Surrogate-model predictions for materials that may not exist (not calculations):

double-layer TiTeSe4 by ML-r2SCAN+rVV10 (remark: this method failed a lab check) → reversible work of separation per unit interface area 0.29 J m-2
Fe2SbS3 in Pm by ML-r2SCAN+rVV10 → ωp 1.8 eV
La5Si3N in P63/mcm by ML-r2SCAN → ωp 0.7 eV
Bi2Sn3Se6 in Pnma, at 300 K by ML-r2SCAN+rVV10 → lattice thermal conductivity κ_pure of isotopically pure material 0.7 W/(m·K)
KNb3Au2 in Pmmm by ML-r2SCAN → estimated electronic band gap 0.0 eV
InAl2P3 in Imm2 by ML-r2SCAN+rVV10 → incompressibility 85 GPa
Gd3SiO5N in Cmc21 by ML-GW (G0W0@r2SCAN) → estimated electronic band gap 5.1 eV
a-S58Sb25Ge17 by ML-HSE06 (remark: a learned potential made the glass) → estimated Eg (without band tails) 2.4 eV